{"formula": "Si₂₀.₂Y₁₅.₅B₃.₁O₄₇.₁N₁₄.₁ glass", "xc": "ML-r2SCAN+rVV10", "remark": "a learned potential made the glass", "E_form [eV/atom]": -2.85}
{"formula": "Si-Al-Zr-La-O glass (cation ratio Si:Al:Zr:La = 40:23:24:13)", "xc": "ML-r2SCAN+rVV10", "remark": "a learned potential made the glass", "E_form [eV/atom]": -3.29}
{"formula": "Si-Al-Sr-O glass (cation ratio Si:Al:Sr = 48:41:11)", "xc": "ML-r2SCAN+rVV10", "remark": "a learned potential made the glass", "E_form [eV/atom]": -3.12}
{"formula": "aluminum-antimony-tellurium glass (11 at.% Al, 44 at.% Sb and 45 at.% Te)", "xc": "ML-r2SCAN+rVV10", "remark": "a learned potential made the glass", "E_form [eV/atom]": -0.07}
{"formula": "Hf₁₈.₉Al₁₇.₄Sc₂.₃O₄₉.₁N₁₂.₃ glass", "xc": "ML-r2SCAN+rVV10", "remark": "a learned potential made the glass", "E_form [eV/atom]": -3.09}
{"formula": "amorphous Zr67Al26In7 oxide", "xc": "ML-r2SCAN+rVV10", "remark": "a learned potential made the glass", "E_form [eV/atom]": -3.45}
{"formula": "titanium-arsenic-selenium-sulfur glass (18 at.% Ti, 31 at.% As, 28 at.% Se and 23 at.% S)", "xc": "ML-r2SCAN+rVV10", "remark": "a learned potential made the glass", "E_form [eV/atom]": -0.49}
{"formula": "Si-Al-B-O glass (cation ratio Si:Al:B = 50:30:20)", "xc": "ML-r2SCAN+rVV10", "remark": "a learned potential made the glass", "E_form [eV/atom]": -2.92}
{"formula": "glassy zirconium-boron-phosphorus (69 at.% Zr, 21 at.% B and 10 at.% P)", "xc": "ML-r2SCAN meta-GGA", "remark": "a learned potential made the glass", "E_form [eV/atom]": -0.42}
{"formula": "germanium-antimony-sulfur glass (39 at.% Ge, 22 at.% Sb and 39 at.% S)", "xc": "ML-r2SCAN+rVV10", "remark": "a learned potential made the glass", "E_form [eV/atom]": -0.08}
{"formula": "a-Al0.6Ca0.4O1.114N0.124", "xc": "ML-r2SCAN+rVV10", "remark": "a learned potential made the glass", "E_form [eV/atom]": -3.06}
{"formula": "Si₃₂.₂W₃.₆O₄₂.₄N₂₁.₈ glass", "xc": "ML-r2SCAN+rVV10", "remark": "a learned potential made the glass", "E_form [eV/atom]": -2.15}